At the ML-r2SCAN meta-GGA level, HgGa2Se4 (space group I-4) (at 300 K) shows an isochoric volumetric heat capacity of 1.52 MJ/(m³ K).
At the ML-r2SCAN meta-GGA level, MoWTiO8 (space group R3) shows an atomisation energy per atom including spin-orbit effects of 6.19 eV atom⁻¹.